Approximate values: calculated results with some random noise added.

Within the approximate r²SCAN approximation, the energy relative to the main interface site (in place of N, in the first atomic layer of In0.25Ga0.75N) for Bi_N at the In₀.₂₅Ga₀.₇₅N/GaN(0001) interface (2.85 x 10^14 cm^-2) takes the value about 0.02 eV.
In the approximate r2SCAN (VASP, relaxed) description of Sb for Si in plane 2 (site 2, with 4 Si as neighbours) at a contact of amorphous Ni0.50Si0.50 on Si, sample 4, the segregation energy from the bulk is -1.0 eV.
Using approximate r2SCAN with HSE06 band edges, we find that the hole barrier for IrO2 on InGaP2(001) (remark: this method failed a lab check: a barrier's change between two contacts on one III–V crystal; this method failed a lab check: a barrier's change between two nitrides or other such compounds on Si or Ge) is 0.97 eV.
Within the approximate HSE06 approximation, the migration barrier (in all three dimensions) for migration of the argon interstitial in diamond-cubic C (neutral) (remark: At the highest saddle the closed shell isn't the lowest electronic state) takes the value 3.0 eV.
The table lists the approximate r2SCAN+rVV10 with HSE06 band edges hole barrier from the lower sheet into the upper for the 2D heterostructure WSTe/Mo₀.₅W₀.₅S₂ (remark: this method failed a lab check: barrier for holes) as about -1.37 eV.
For the upper bound on the migration barrier (within the (1 0 0) plane) of Zr migration by the vacancy mechanism in HfO2 (P21/c, monoclinic, on Hf's site, paired with a vacancy of Hf, charge -4), approximate r²SCAN yields 3.11 eV.
The predicted electron barrier for the BAs(001)/NiGe interface (remark: this method failed a lab check: a barrier's change between two contacts on one III–V crystal; this method failed a lab check: a barrier's change between two nitrides or other such compounds on Si or Ge), using approximate r2SCAN with HSE06 band edges, is about 1.29 eV.
Density functional theory with approximate HSE06 puts the transition level above valence band (+2/0) for Ge on Al's site next to Ge on Al's site in α-Al2O3 (R-3c) at 5.3 eV.
For the energy relative to the main interface site (in place of N, in the interior of In0.25Ga0.75N) for Bi_N at the In₀.₂₅Ga₀.₇₅N/GaN(0001) interface (2.85 x 10^14 cm^-2), the approximate r²SCAN value is about 0.07 eV.
Our approximate HSE06 estimate of the metastable transition level above valence band (+1/0) for a fluorine substitutional on oxygen in wurtzite BeO is 7.68 eV.
As for N on C's site next to P on Si's site in 3C-SiC (F-43m), the lowest energy found relative to the nearest pair (charge +2, 3.61 Å apart) with approximate r²SCAN comes out at about -0.66 eV.
[approximate HSE06] The transition level above valence band (-2/-3) for the fluorine-vacancy pair (Fᵢ–Vac(Ca)) in cubic CaF₂ (remark: v_Ca–F_i(-3) may not be converged) is about 3.1 eV.
Approximate r²SCAN puts the energy relative to the main interface site (in place of Si, in the interior of Si) for N_Ge or N_Si at the Si₀.₇₅Ge₀.₂₅/Si(001) interface (1.69 x 10^14 cm^-2) (remark: another sort of site lies lower; the alloy is an ordered stand-in; a nearly equal site gives another shift) at 0.1 eV.
For reference, the approximate HSE06 metastable transition level below conduction band (0/-1) for the nitrogen-fluorine pair (N(O)–F(O)) in C-type Y₂O₃ is about 0.4 eV.
